Machine-learning estimates for materials that may not exist

compound  symmetry  theory  modulus of rigidity (G) [GPa]
InMg<sub>5</sub>P  P4/mmm  ML-DFT (r2SCAN)  25.0